Note: every value here is a machine-learned estimate of the named method's result; none was calculated or measured. Some random noise has been added.

In the ML-estimated HSE06 description of an interstitial Fe atom paired with a substitutional Ta atom at nearest-neighbour distance in germanium, the neutral complex binding energy is 1.8 eV.
We consider vanadium on a host lattice site and one Cl atom in place of a host Ge atom side by side in germanium, for which the ML-estimated HSE06 pair dissociation energy (energy needed to split the neutral pair into isolated neutral defects) is 1.5 eV.
In this work, the pair dissociation energy (energy needed to split the neutral pair into isolated neutral defects) for substitutional As on the Ge site immediately neighbouring a substitutional Li atom in Ge at the ML-estimated HSE06 level is 2.0 eV.
The entry for an interstitial Ti atom bound to a vacant site bordered by two Al in substitutional positions in germanium (remark: all defects neutral) records the ML-estimated HSE06 binding energy of the added interstitial as 3.2 eV.
Within ML-estimated HSE06, the pair stabilization energy (energy saved by combining two neutral defects into a neutral complex) for a single Pt interstitial adjacent to one Mn atom in an interstitial position in SiGe, ordered as zinc blende (the real alloy is random) comes to 1.07 eV.
Here the cluster binding energy (isolated neutral vacancy and dopants minus the neutral cluster) for a single Se2In2V defect in germanium is given by ML-estimated HSE06 as 5.83 eV.
With the ML-estimated HSE06 functional, the interstitial trapping energy for the defect in Si (Fd-3m) made by adding one Sc atom in an interstitial position to a single Te4V defect (remark: all defects neutral) works out to 0.3 eV.
For the interstitial binding energy (relative to the existing neutral cluster and a distant neutral interstitial, positive if bound) for a single Pd interstitial bound to a vacancy decorated with three P on adjacent substitutional sites in Ge (Fd-3m), the ML-estimated HSE06 value is 3.6 eV.
ML-estimated HSE06 puts the trapping energy (energy released when the neutral cluster binds one more neutral interstitial) for the Al2V cluster in silicon after capturing an extra H atom between lattice sites at 2.2 eV.
Turning to a defect pair in SiGe, ordered as zinc blende (the real alloy is random) with a single Fe interstitial next to Ag on the Ge sublattice, the ML-estimated HSE06 association energy (energy released on pairing, with all species neutral) amounts to 1.3 eV.
If ML-estimated HSE06 is used for the first-neighbour pair formed by Cr at an interstitial site and the N_Ge substitutional defect in SiGe (F-43m), the resulting pair binding energy (energy of the isolated neutral defects minus that of the neutral pair) is about 2.7 eV.
Going by ML-estimated HSE06, the pair binding energy for the Hf interstitial next to a single B interstitial in Si (remark: all defects neutral) should be 2.6 eV.
Our ML-estimated HSE06 estimate of the defect-defect binding energy for N at an interstitial site and interstitial S on neighbouring sites in Ge (remark: all defects neutral) is about 2.6 eV.
Turning to one Ga atom in place of a host Ge atom and a single Hf atom replacing Ge in adjacent positions in the germanium lattice (remark: all defects neutral), the ML-estimated HSE06 binding energy amounts to 0.1 eV.
For a single H interstitial attached to a cluster of one Sn substituted next to a vacancy in silicon, the incremental binding energy (separate cluster and interstitial minus the combined complex, all neutral) expected from ML-estimated HSE06 is 2.1 eV.
The value we adopt for the ML-estimated HSE06 incremental binding energy (separate cluster and interstitial minus the combined complex, all neutral) of Si (Fd-3m) containing one Na atom in an interstitial position attached to a dopant-vacancy complex of composition ZnV is 2.6 eV.
